Compound  Symmetry  Method  Remark  Result
La₅AuS₄  C2/m, No. 12  ML-r²SCAN+rVV10  -  plasma energy 2.57 eV
Ge₅S(PS₄)₆  R-3, No. 148  ML-DFT (r2SCAN)  without LO-TO splitting  highest Γ-point phonon frequency 623 cm⁻¹
Ba₀.₅Sr₀.₅Hf₀.₂₅Ge₀.₇₅O₃/AgSb₀.₇₅Nb₀.₂₅O₃ interface (substrate: CaZr₀.₇₅Hf₀.₂₅O₃(001))  -  an ML model of a dielectric-dependent hybrid + SOC  this method failed a lab check  conduction band offset (AgNb₀.₂₅Sb₀.₇₅O₃ relative to Ba₀.₅Sr₀.₅Hf₀.₂₅Ge₀.₇₅O₃) -1.38 eV
Pm-3m CoAl (110)/Pna2₁ BeSiN₂ (010) interface  -  ML-r²SCAN+rVV10 with HSE06 band edges  this method failed a lab check  φBn 3.45 eV